These calculated values have been blurred a little, so none is exact

4H-SiC, F–Mg complex (F_i–Mg_Si) / approximate HSE06 / (-3/-1) charge transition level above the VBM: 2.33 eV
HfO2 (space group Pca21), C on O's site next to interstitial H / approximate HSE06 / (-3/-1) charge transition level above the VBM: 5.14 eV